Estimates, from a fitted model

Columns: ML-estimated rigidity modulus [GPa]; ML-estimated enthalpy of formation [eV per atom]
CrTaS4 is 32.3 -1.04
Dy2SrGa2O7 is 77 -3.14
La2SrAl2O7 is 98 -3.62
LiTi2S [P63/mmc, no. 194] is 57 -0.95
Ba0.92Ni4Sb3.68Sn8.32 is 39.9 -0.33
SrKF3 is 22.8 -3.69
Mo0.4Ir0.6 [Im-3m, no. 229] is 191 -0.31
Ho2NbPt4 is 64 -1.02
MnIn2 is 35.3 -0.08
Rb3Cu2Sb4F27 is 11.4 -2.48
Mg1.98Li0.02Pb0.93Sn0.07 is 25.9 -0.17
SrTm2Ga2O7 is 77 -3.17
Hf0.9Ti0.1O2 is 99 -3.76
Gd3Al3Bi2O12 is 70 -3.03
N0.15Ti0.85C0.98 is 206 -0.96
BaMg(GeO3)2 is 44.8 -2.57
KCaF3 is 28.1 -3.74
ClF5 (chlorine pentafluoride) is 5.1 -0.71
NaRhSi0.67Ge1.33O6 is 61 -1.99
Al0.8Co6.32W0.8272Mo0.0528 is 101 -0.09
Ca2VFeO6 is 64 -2.74
SrSm2Eu2O7 is 62 -3.56
Y0.99Tm0.01B2C2 is 99 -0.53